Estimates for ideal, clean interfaces

crystal, theory, remark, result
InSb(110)/AgAuF₄(110) stack, ML-predicted r2SCAN+rVV10, -, work of separation (WoS) 0.95 J m⁻²
Hf(0001)–Ti-terminated Ti₂SC(0001) interface, ML-predicted r2SCAN+rVV10, "this method has passed no lab check, and failed one on pairs that react", interfacial cleavage energy 3.87 J m⁻²
NbAs(103)/LaRh(010) stack, ML-predicted r2SCAN+rVV10, -, work of separation (WoS) 1.76 J m⁻²
Ga(010) on BN(0001) (layered boron nitride structure), ML-predicted r2SCAN+rVV10, this method failed its lab check, interfacial cleavage energy 0.29 J m⁻²
TaGe₂(0001)/Pd₃Sn(111) stack, ML-predicted r2SCAN+rVV10, -, work of separation (WoS) 3.01 J m⁻²
Pm-3m SmRh(100) on R-3 ZnTiO3(0001), ML-predicted r2SCAN+rVV10, this method failed a lab check: work of separation, work of separation (WoS) 2.47 J m⁻²
VIr₃(110)/Pd₄Se(100) stack, ML-predicted r2SCAN+rVV10, -, work of separation (WoS) 4.47 J m⁻²
ZrW₂(110)/BaAu₂P₄(001) stack, ML-predicted r2SCAN+rVV10, this method failed a lab check: work of separation, work of separation (WoS) 3.94 J m⁻²
Ir(001)–ZrSi(111) interface, ML-predicted r2SCAN+rVV10, "this method has passed no lab check, and failed one on pairs that react", interfacial cleavage energy 5.02 J m⁻²
LaLuO₃(100)/BiScO₃(010) stack, ML-predicted r2SCAN+rVV10, -, work of separation (WoS) 2.44 J m⁻²
Pt(001) on MoC(10−11) (tungsten carbide structure), ML-predicted r2SCAN+rVV10, "this method has passed no lab check, and failed one on pairs that react", interfacial cleavage energy 4.87 J m⁻²
BaTiF₆(11-20)/SrS(100) stack, ML-predicted r2SCAN+rVV10, -, work of separation (WoS) 0.4 J m⁻²
Pt(100)/Nb₂Se₉(010) stack, ML-predicted r2SCAN+rVV10, this method failed a lab check: work of separation, work of separation (WoS) 2.28 J m⁻²
Fm-3m Au(111) on Im-3m Nb(110), ML-predicted r2SCAN+rVV10, -, work of separation (WoS) 3.76 J m⁻²
Sr(10-10)/SrMg₂Bi₂(10-11) stack, ML-predicted r2SCAN+rVV10, this method failed a lab check: work of separation, work of separation (WoS) 0.71 J m⁻²
HgPo(110)/ZnSnF₆(01-12) stack, ML-predicted r2SCAN+rVV10, this method failed a lab check: work of separation, work of separation (WoS) 0.38 J m⁻²
Pd₃Sn(100)/Ni₃Sn₄(20-1) stack, ML-predicted r2SCAN+rVV10, -, work of separation (WoS) 3.07 J m⁻²
BaH₂(001)/NaN₃(11-20) stack, ML-predicted r2SCAN+rVV10, -, work of separation (WoS) 0.46 J m⁻²
Ni₃N(11-21)/ScB₂(10-11) stack, ML-predicted r2SCAN+rVV10, -, work of separation (WoS) 3.74 J m⁻²
Fm-3m Ac(100) on Fd-3m LaMg2(100), ML-predicted r2SCAN+rVV10, -, work of separation (WoS) 1.51 J m⁻²
Cc Ga2Se3(010) on R-3c LaAlO3(11-20), ML-predicted r2SCAN+rVV10, -, work of separation (WoS) 0.87 J m⁻²
LaCd(110)/TaAs(103) stack, ML-predicted r2SCAN+rVV10, -, work of separation (WoS) 2.1 J m⁻²
ZrIr₃(110)/AlP(100) stack, ML-predicted r2SCAN+rVV10, this method failed a lab check: work of separation, work of separation (WoS) 4.02 J m⁻²
Pmmn Cu3Sn(001) on Pnma SrNbO3(010), ML-predicted r2SCAN+rVV10, -, work of separation (WoS) 1.33 J m⁻²
HoTl(111)/Dy(0001) stack, ML-predicted r2SCAN+rVV10, -, work of separation (WoS) 2.13 J m⁻²
Ni(100)/NaCl(100) stack, ML-predicted r2SCAN+rVV10, this method failed a lab check: work of separation, work of separation (WoS) 0.51 J m⁻²
K(110)–MgO(001) interface, ML-predicted r2SCAN+rVV10, this method failed a lab check: a work of adhesion's change between two substrates, interfacial cleavage energy 0.23 J m⁻²
VTc(110)/LaCuOSe(101) stack, ML-predicted r2SCAN+rVV10, this method failed a lab check: work of separation, work of separation (WoS) 2.04 J m⁻²
ScN(100)/Tm₂O₂S(0001) stack, ML-predicted r2SCAN+rVV10, -, work of separation (WoS) 1.37 J m⁻²
NdCd(111)/MnPt(110) stack, ML-predicted r2SCAN+rVV10, -, work of separation (WoS) 2.89 J m⁻²
ZrGe₂(010)/Cu₂SnTe₃(101) stack, ML-predicted r2SCAN+rVV10, -, work of separation (WoS) 1.46 J m⁻²
ScPd₃(110)/NbSi₂(10-10) stack, ML-predicted r2SCAN+rVV10, -, work of separation (WoS) 4.67 J m⁻²